Machine-learning estimates, not calculations

wurtzite ZnO, single Ca atom replacing Zn adjacent to S occupying one O site / ML-HSE06 / binding energy evaluated at the valence band's top 0.14 eV
ZB GaAs, V_Ga-Cr_i pair / ML-predicted HSE06 / energy gain upon v_Ga(-1) + Cr_i(+1) → v_Ga–Cr_i(0) 1.93 eV
α-Al2O3, single Cl atom replacing O as a nearest neighbour of Sc occupying one Al site / ML-HSE06 / neutral complex dissociation energy 1.13 eV
cubic InP (F-43m), nearest-neighbor pair of a fluorine atom at an interstitial site and oxygen on the phosphorus site / ML-HSE06 / defect-pair binding energy for O_P(+1) + F_i(-1) → O_P–F_i(0) 1.23 eV
monoclinic Ga2O3, interstitial vanadium atom complexed with an O self-interstitial / ML-HSE06 hybrid DFT / pairing energy ((O_i-vanadium_i) (q = 0) formed from O_i (q = -2) + vanadium_i (q = +2), positive = bound) 2.54 eV
α-quartz GeO2, missing O atom next to an extra, interstitial K atom / ML-HSE06 / neutral-state association energy 0.65 eV
HfZrO4 (Pc), substitutional beryllium on the zirconium sublattice paired with an oxygen vacancy, an ordered alloy / surrogate HSE06 / binding energy (positive if they attract) (Be_Zr(-2) + v_O(-2) + e⁻ → Be_Zr–v_O(-5)) -0.24 eV
diamond-cubic Ge (Fd-3m), extra N atom between lattice sites with an interstitial Cu atom as its nearest neighbour / ML-estimated HSE06 / equilibrium binding energy at the valence band's top 0.32 eV
silicon, Zn on Si's site next to interstitial Fe / ML-estimated HSE06 / complex binding energy for total charge 0 1.3 eV
monoclinic ZrO2, interstitial N next to interstitial O / surrogate HSE06 / binding energy associated with N_i(-2) + O_i(-2) → N_i–O_i(-4) -0.42 eV
orthorhombic Si2N2O, 1NN complex of Mo occupying one Si site with one Te atom in place of a host O atom / ML-predicted HSE06 / fixed-charge binding energy for Mo_Si(-2) + Te_O(0) → Mo_Si–Te_O(-2) 1.45 eV
4H-SiC, Se substituting for Si beside Cl at a C site / ML-HSE06 / binding energy of the +1 complex 2.07 eV
zinc-blende SiGe (F-43m), In on Si's site next to P on Si's site, an ordered alloy / ML-estimated HSE06 / neutral binding energy 1.43 eV
cassiterite (SnO2), S_O-K_i complex / surrogate HSE06 / complex binding energy, S_O(+2) + K_i(+1) → S_O–K_i(+3) -0.45 eV
monoclinic HfO2, Sc on Hf's site next to Se on O's site / estimated HSE06 / neutral binding energy 1.69 eV
wurtzite AlN (P63mc), As substituting for N next to Sn in place of one Al atom / surrogate HSE06 / Fermi-level-dependent binding energy at mid-gap 0.24 eV
zinc-blende BAs, F on As's site next to interstitial Cu / ML-HSE06 / reaction energy gain for F_As(-1) + Cu_i(+1) → F_As–Cu_i(0) 1.82 eV
α-quartz SiO2, Ga_Si-Te_O complex / ML-predicted HSE06 / binding energy (positive if they attract) (between neutral defects) 2.79 eV
zinc-blende CdTe (F-43m), B on Cd's site next to interstitial Na / ML-predicted HSE06 / binding energy (positive if they attract) (B_Cd(+1) + Na_i(+1) + 2 e⁻ → B_Cd–Na_i(0)) -0.17 eV
ceria (CeO2) (Fm-3m), Ag_Ce substitution paired with an aluminum atom occupying a cerium site / ML-predicted HSE06 / binding energy of the 0 complex 1.35 eV
cuprite Cu2O, K-on-Cu substitution adjacent to interstitial Li / estimated HSE06 / binding energy for K_Cu(0) + Li_i(0) → K_Cu–Li_i(0) 0 eV
β-Si3N4, Sc_Si-V_N complex / ML-HSE06 / binding energy for Sc_Si(-1) + v_N(-1) → Sc_Si–v_N(-2) 0.79 eV
hafnon, HfSiO4, vacant Hf site and one Nb atom in place of a host Si atom on neighbouring sites / estimated HSE06 / energy gain upon Nb_Si(-1) + v_Hf(-4) → Nb_Si–v_Hf(-5) -0.39 eV
wurtzite GaN (P63mc), 1NN complex of one Si atom in place of a host N atom with the Mo-on-Ga substitution / ML-estimated HSE06 / pair binding energy for a Fermi level at the conduction band's bottom 0.78 eV